At the ML-r²SCAN level, the Cd₂Zr₅O₁₂ (101̄) surface (P1̄) shows an ionization potential (IP) of 6.46 eV.

According to ML-r²SCAN, CdH₂Se₂O₈ (P2₁/c) has a formation energy from the elements of -0.87 eV atom⁻¹.

According to ML-r2SCAN+rVV10 with HSE06 band edges, the N_Te defect in AgCuAl₂Te₄ (I4̄) (remark: further charges may be stable) has a transition level ε(0/-) measured from the VBM of 0.06 eV.

According to ML-PBEsol with spin–orbit coupling, Mg6Ni2SnSb3 (P4) has an electron-phonon resistivity at 300 K of 40.8 μΩ·cm.